Rough figures, taken from calculations and perturbed at random.

The approximate r2SCAN with HSE06 band edges prediction for the barrier height ΦBn of the Ge (100)/AuSn interface (remark: this method failed its lab check) is 0.5 eV.
In the approximate r2SCAN+rVV10 with HSE06 band edges description of single-layer GeS contacted by PdBi₂ (remark: this method failed a lab check: a barrier's change between two contacts, against spectra), the barrier height ΦBn is 0.6 eV.
Result for the 6H-SiC (0001)/Zr₃Ir interface (remark: this method failed its lab check), approximate r2SCAN with HSE06 band edges level, barrier height ΦBn: about 0.5 eV.
We report the approximate r2SCAN+rVV10 with HSE06 band edges barrier height ΦBn for MoTe₂ (001) [P2₁/m] on HfO₂ (101) [P4₂/nmc] (remark: this method failed a lab check: a barrier's change between two metals on one substrate) as 3.3 eV.
With approximate r2SCAN+rVV10 with HSE06 band edges, the barrier height ΦBn for Zr₃AlN (001) [Cmcm] on PbTiO₃ (100) [P4mm] (remark: this method failed a lab check: a barrier's change between two metals on one substrate) is about 0.32 eV.
